Estimates for ideal, clean interfaces

Cmcm TiSi2(001) on Im-3m Li(111) was studied in surrogate r²SCAN+rVV10, where its ideal work of separation equals 1.83 J/m2.